Rough figures, taken from calculations and perturbed at random

We ran approximate HSE06 on a nearest-neighbor pair of a N interstitial and substitutional S on the O sublattice in monoclinic HfO2 (remark: S_O–N_i(+6) may not be converged; S_O–N_i(+5) can rearrange into a lower defect; S_O–N_i(+5) may not be converged; S_O–N_i can rearrange into a lower defect; a level of S_O–N_i may be missing) and found that its transition level above valence band (+6/+5) is 0.66 eV.